Estimates for ideal, clean interfaces

Compound, Functional, Remark, Work of separation [J m-2]
tetragonal Ta2B(101) on top of orthorhombic YSi(111), ML-predicted r2SCAN+rVV10, -, 3.24
orthorhombic Mo2C(010) on top of trigonal SrSb2O6(10-11), ML-predicted r2SCAN+rVV10, this method failed a lab check: work of separation, 2.86
pyrite-type PdAs2(100) on top of fcc Pt(100), ML-predicted r2SCAN+rVV10, -, 3.22
orthorhombic ZrGe2(010) on top of tetragonal K2HgO2(001), ML-predicted r2SCAN+rVV10, this method failed a lab check: work of separation, 2.68
cubic CdF2(110) on top of hexagonal Na3Sb(10-10), ML-predicted r2SCAN+rVV10, -, 1.25
orthorhombic Sr3GeO(100) on top of cubic Tl2PtCl6(110), ML-predicted r2SCAN+rVV10, -, 1.98
F-43m BeS(111)A on P-3m1 TiS2(0001), ML-predicted r2SCAN+rVV10, -, 0.51
MAX-phase Ti2GaN(0001) on top of cubic FeRh(110), ML-predicted r2SCAN+rVV10, -, 4.59
Fm-3m Co2MnSn(111) on P42/mnm CrO2(100), ML-predicted r2SCAN+rVV10, -, 2.8
tetragonal TaAs(103) on top of orthorhombic NiGe(101), ML-predicted r2SCAN+rVV10, -, 2.43
cubic Ar(100) on top of hexagonal MoTe2(0001), ML-predicted r2SCAN+rVV10, -, 0.15
bcc Cr(100) on top of rhombohedral GeTe(11-20), ML-predicted r2SCAN+rVV10, this method failed a lab check: work of separation, 2.1
pyrite-type CuS2(100) on top of rock-salt MgO(100), ML-predicted r2SCAN+rVV10, this method failed a lab check: work of separation, 0.54
monoclinic LaTaO4(001) on top of orthorhombic CaTiO3(100), ML-predicted r2SCAN+rVV10, -, 1.18
P6/mmm LaGa2(10-11) on P63/mmc MnSb(10-10), ML-predicted r2SCAN+rVV10, -, 1.56
cubic Sr3SnO(100) on top of orthorhombic antiperovskite Ba3GeO(010), ML-predicted r2SCAN+rVV10, this method failed a lab check: work of separation, 0.99
trigonal Zr5Te6(11-20) on top of AlB2-type ThNi2(0001), ML-predicted r2SCAN+rVV10, -, 2.89
orthorhombic CaAg(001) on top of cubic RhSi(110), ML-predicted r2SCAN+rVV10, -, 2.13
rhombohedral ZnPtF6(01-12) on top of monoclinic Nb2O5(100), ML-predicted r2SCAN+rVV10, -, 0.72
Cd(0001) on NbC(110) (rock salt structure), ML-predicted r2SCAN+rVV10, "this method has passed no lab check, and failed one on pairs that react", 2.12
TaN(10-10) [P-6m2] on top of hexagonal MnBi(10-10), ML-predicted r2SCAN+rVV10, -, 1
CsCl-type ThTe(111) on top of cubic Li2AgSb(110), ML-predicted r2SCAN+rVV10, this method failed a lab check: work of separation, 1.37
bcc Cs(100) on top of trigonal Ti3O(0001), ML-predicted r2SCAN+rVV10, -, 0.82
C15 YPt2(110) on top of rhombohedral InF3(10-11), ML-predicted r2SCAN+rVV10, this method failed a lab check: work of separation, 2.67